Estimates, from a fitted model

Columns: ML-estimated resistivity [μΩ cm]; ML-estimated atomic volume [Å³ per atom]; ML-estimated thermal conductivity k [W/(m K)]; ML-estimated melting point [K]; ML-estimated bulk modulus [gigapascals]
Zr2AlS: 50.0, 18.93, 21, 1967, 120
YNb: 42.5, 24.2, 22, 1775, 77
tetragonal Tl(NiTe)2 (I4/mmm, No. 139): 66, 22.5, 12, 1016, 42.2
Na1.8Ga0.03Mo6Se5.97: 122, 21.3, 2.8, 1250, 39.6
SrPPt1.72Pd1.28 (P4/nmm): 59, 18.14, 14, 1528, 117
Sr3Ge13Rh4: 127, 19.52, 7.6, 1174, 90
W0.9Fe0.1C1.007: 51, 10.38, 33, 2832, 383
AlCu2B2: 19.6, 10.13, 44, 1279, 158